amorphous Te-Ti-Sb (35 at.% Ti and 26 at.% Sb, balance Te) | ML-r2SCAN+rVV10 (remark: a learned potential made the glass) | ΔEf: -0.30 eV atom⁻¹